Machine-learning estimates, not calculations

Calculations on hexagonal Zn(0001) on top of tetragonal NbTe₄(111) with estimated r2SCAN+rVV10 yield a work of separation of 0.61 J m-2. Calculations on P42/mnm RuO2(100) on P4/mbm Mo3B2(201) with estimated r2SCAN+rVV10 yield a work of separation of 3.88 J m-2. With estimated r2SCAN+rVV10, we obtain for P4/mmm FeNi(101) on I-42d CuAlS2(101) (remark: this method failed a lab check: work of separation) a work of separation of 1.66 J m-2. With estimated r2SCAN+rVV10, we obtain for rhombohedral Ni₃S₂(10-11) on top of cubic MgSe₂(100) (remark: this method failed a lab check: work of separation) a work of separation of 0.57 J m-2. Calculations on orthorhombic Y₃Ge₅(011) on top of triclinic HfZrO₄(001) [baddeleyite (001)] with estimated r2SCAN+rVV10 (remark: this method failed a lab check: work of separation) yield a work of separation of 1.26 J m-2. With estimated r2SCAN+rVV10, we obtain for Pbam Y4C5(110) on P63mc CdS(11-20) (remark: this method failed a lab check: work of separation) a work of separation of 1.33 J m-2. With estimated r2SCAN+rVV10, we obtain for Ibam Ba2ZnSb2(010) on Fm-3m MnS(100) a work of separation of 0.69 J m-2. Calculations on Fm-3m Ag(100) on Fm-3m AcH2(111) with estimated r2SCAN+rVV10 yield a work of separation of 1.59 J m-2. Calculations on monoclinic ScAl₃N₄(010) [wurtzite (11-20)] on top of rhombohedral InF₃(01-12) with estimated r2SCAN+rVV10 yield a work of separation of 2.66 J m-2. With estimated r2SCAN+rVV10, we obtain for B1 LaBi(100) on top of cubic Laves phase LuIr₂(100) a work of separation of 2.1 J m-2. Calculations on tetragonal YSi₂(001) on top of hexagonal Hf(0001) with estimated r2SCAN+rVV10 yield a work of separation of 3.88 J m-2. With estimated r2SCAN+rVV10, we obtain for cubic Mg₂Si(111) on top of calcium ferrite-type SrIn₂O₄(100) a work of separation of 1.99 J m-2.